Crystal & Symmetry & Theory & v$_m$ [km s⁻¹] \\
\hline
Y2InPd & Amm2 & ML-r2SCAN & 2.20 \\
Nb$_6$O$_{13}$ & No. 69 & ML-r2SCAN+U & 3.99 \\
Ba2IrO6Sb & Fm-3m, #225 & ML-r2SCAN & 3.67 \\
ZnSc$_2$Se$_4$ & No. 227 & ML-r2SCAN+rVV10 & 2.81 \\
La$_8$Mg$_9$Al$_{20}$Zn$_3$ & No. 11 & ML-r2SCAN & 3.73 \\
YLaSi$_3$ & No. 67 & ML-r2SCAN & 3.71 \\
CoSnSe$_4$ & No. 10 & ML-r2SCAN+rVV10 & 1.90 \\
Sc$_4$CrSi$_3$ & No. 25 & ML-r2SCAN & 4.62 \\
SiAgPt$_2$ & No. 123 & ML-r2SCAN & 2.13 \\
Ti16Sb11N11 & P-3m1 & ML-r2SCAN & 2.62 \\
Mg$_5$AlFeSnRh$_6$ & No. 107 & ML-r2SCAN & 3.58 \\
CsHfReN$_4$ & No. 147 & ML-r2SCAN+rVV10 & 1.95 \\
ScMnAl$_4$In & No. 123 & ML-r2SCAN & 4.00 \\
Mg$_2$MnGaGePt$_4$ & No. 123 & ML-r2SCAN & 2.13 \\
NScTlZr2 & P21, #4 & ML-r2SCAN & 3.06 \\
CoAlTeO6 & P42nm & ML-r2SCAN+U & 5.45 \\
Ca$_3$Ta$_2$(SO$_4$)F$_{10}$ & No. 43 & ML-r2SCAN+rVV10 & 2.57 \\
CaCoGe & No. 129 & ML-r2SCAN & 3.26 \\
MnRhIrPd$_6$ & No. 163 & ML-r2SCAN+U & 2.70 \\
Ti$_{20}$Si$_{12}$Se & No. 10 & ML-r2SCAN & 5.31 \\
Ca3SiSb2Pd5 & P2/m & ML-r2SCAN & 2.36 \\
SbMg$_2$In & No. 139 & ML-r2SCAN & 2.22 \\
AgMg$_5$ & No. 189 & ML-r2SCAN & 3.60 \\
GdAg2As2O8 & Pmn21 & ML-r2SCAN & 2.43 \\